Surrogate-model predictions

diamond cubic silicon, Ag–Sb complex (Ag_Si–Sb_Si); ML-HSE06; binding energy (positive if they attract) (Ag_Si(-2) + Sb_Si(+1) → Ag_Si–Sb_Si(-1)) 1.09 eV